Estimates, from a fitted model

The ML-estimated Debye temperature of GdFeB5 is 696 kelvin (room temperature). The ML-estimated Debye temperature of AlNiTi is 478 kelvin (room temperature). The ML-estimated Debye temperature of HoCuO2 (holmium copper oxide) is 287 kelvin (room temperature). The ML-estimated Debye temperature of NbSbTiSZr is 323 kelvin (room temperature).